Neural-network predictions for possibly hypothetical materials (not simulated directly):

[ML-r2SCAN] Y5Zr3 (space group Cmmm): 700–1350 nm absorption cross section per volume of a sphere in water in the small-particle limit = 5.35 μm²/μm³
[ML-r2SCAN] AgY2Zn16 (space group R3m): 700–1350 nm absorption cross section per volume of a sphere in water in the small-particle limit = 4.81 μm²/μm³
[ML-r2SCAN] IrZn3 (space group C222): 700–1350 nm absorption cross section per volume of a sphere in water in the small-particle limit = 5.44 μm²/μm³
[ML-r2SCAN] In4Rh5Zn (space group P4/mmm): 700–1350 nm absorption cross section per volume of a sphere in water in the small-particle limit = 6.03 μm²/μm³
[ML-r2SCAN] Ag2InPt4Sb3Sr4 (space group P2/c): 700–1350 nm absorption cross section per volume of a sphere in water in the small-particle limit = 7.39 μm²/μm³
[ML-r2SCAN] In4MgRu5 (space group P4/mmm): 700–1350 nm absorption cross section per volume of a sphere in water in the small-particle limit = 9.5 μm²/μm³
[ML-r2SCAN] CoZn2Zr (space group P4mm): 700–1350 nm absorption cross section per volume of a sphere in water in the small-particle limit = 5.08 μm²/μm³
[ML-r2SCAN] AgIrPtAl (space group F-43m): 700–1350 nm absorption cross section per volume of a sphere in water in the small-particle limit = 5.49 μm²/μm³
[ML-r2SCAN] Al7CdMg32Ni40 (space group Fm-3m): 700–1350 nm absorption cross section per volume of a sphere in water in the small-particle limit = 5.76 μm²/μm³
[ML-r2SCAN] Au8CaZn2 (space group C2/m): 700–1350 nm absorption cross section per volume of a sphere in water in the small-particle limit = 3.08 μm²/μm³
[ML-r2SCAN] CoZn8 (space group I4/mmm): 700–1350 nm absorption cross section per volume of a sphere in water in the small-particle limit = 2.78 μm²/μm³
[ML-r2SCAN] MgAg2Zn4 (space group Cm): 700–1350 nm absorption cross section per volume of a sphere in water in the small-particle limit = 2.92 μm²/μm³
[ML-r2SCAN] FeO4Tc (space group Cmcm): 700–1350 nm absorption cross section per volume of a sphere in water in the small-particle limit = 7.12 μm²/μm³
[ML-r2SCAN] Gd2Nb2Sn (space group P4/mbm): 700–1350 nm absorption cross section per volume of a sphere in water in the small-particle limit = 4.71 μm²/μm³
[ML-r2SCAN] Mo3PdV8 (space group P1): 700–1350 nm absorption cross section per volume of a sphere in water in the small-particle limit = 3.21 μm²/μm³
[ML-r2SCAN] BNb3Si (space group Cmcm): 700–1350 nm absorption cross section per volume of a sphere in water in the small-particle limit = 4.47 μm²/μm³
[ML-r2SCAN] NTaZnZr2 (space group P4/mmm): 700–1350 nm absorption cross section per volume of a sphere in water in the small-particle limit = 4.61 μm²/μm³
[ML-r2SCAN] Al10CaGa4Ir2 (space group P-1): 700–1350 nm absorption cross section per volume of a sphere in water in the small-particle limit = 3.44 μm²/μm³
[ML-r2SCAN] B4Gd2Hf (space group C2/m): 700–1350 nm absorption cross section per volume of a sphere in water in the small-particle limit = 6.91 μm²/μm³
[ML-r2SCAN] Mg5Au4Fe (space group P4/mmm): 700–1350 nm absorption cross section per volume of a sphere in water in the small-particle limit = 2.27 μm²/μm³
[ML-r2SCAN] Au2Ge2O3 (space group C2/m): 700–1350 nm absorption cross section per volume of a sphere in water in the small-particle limit = 4.37 μm²/μm³
[ML-r2SCAN] CCo2InRu (space group P4/mmm): 700–1350 nm absorption cross section per volume of a sphere in water in the small-particle limit = 4.03 μm²/μm³
[ML-r²SCAN+rVV10] Au2PSb2Se5Sr6Y6 (space group P2_1/c): 700–1350 nm absorption cross section per volume of a sphere in water in the small-particle limit = 11.9 μm²/μm³
[ML-r2SCAN] PrFeGe2 (space group Cmcm): 700–1350 nm absorption cross section per volume of a sphere in water in the small-particle limit = 5.62 μm²/μm³